Estimates for ideal, clean interfaces

According to estimated r2SCAN+rVV10, SiC(110) [F-43m] on PdP2O6(010) has a work of separation W_sep of 1.6 J/m2. At the estimated r2SCAN+rVV10 level, RbHoO2(0001) on SrGa2Te4(110) shows a work of separation W_sep of 0.6 J/m2. According to estimated r2SCAN+rVV10, CoSi(100) on AuSn(10-11) has a work of separation W_sep of 2 J/m2. According to estimated r2SCAN+rVV10, SiO2(101) [P41212] on RuGa2(010) has a work of separation W_sep of 2.1 J/m2. At the estimated r2SCAN+rVV10 level, Zr3Si(100) on Nb3Sn(100) shows a work of separation W_sep of 4.1 J/m2. At the estimated r2SCAN+rVV10 level, Sr3SnO(110) on Mo(110) shows a work of separation W_sep of 1.4 J/m2. According to estimated r2SCAN+rVV10, Ru(10-10) on Sr2NI(11-20) (remark: this method failed a lab check: work of separation) has a work of separation W_sep of 1.7 J/m2. According to estimated r2SCAN+rVV10, YGe(001) on CoSi2(110) has a work of separation W_sep of 2.4 J/m2. At the estimated r2SCAN+rVV10 level, Sr2NI(11-20) on trigonal Pr2O3(0001) shows a work of separation W_sep of 0.9 J/m2. At the estimated r2SCAN+rVV10 level, HfRu(100) on HfO2(010) [Pbca] (remark: this method failed a lab check: work of separation) shows a work of separation W_sep of 3.2 J/m2. At the estimated r2SCAN+rVV10 level, TiAl3(001) on WSi2(110) shows a work of separation W_sep of 4 J/m2. According to estimated r2SCAN+rVV10, Fm-3m ThSe(100) on P63mc InN(11-20) (remark: this method failed a lab check: work of separation) has a work of separation W_sep of 2.6 J/m2. According to estimated r2SCAN+rVV10, CsPbF3(100) on Ba3P2O8(0001) has a work of separation W_sep of 0.6 J/m2. At the estimated r2SCAN+rVV10 level, Cu(111) on BiSe2(100) (remark: this method failed a lab check: work of separation) shows a work of separation W_sep of 1.7 J/m2. According to estimated r2SCAN+rVV10, P-4m2 Si3Ge(210) [diamond structure (310)] on P21/c As2S3(010) has a work of separation W_sep of 1 J/m2. According to estimated r2SCAN+rVV10, Pm-3m YbHg(110) on Pm-3m SrMg(110) has a work of separation W_sep of 1.4 J/m2.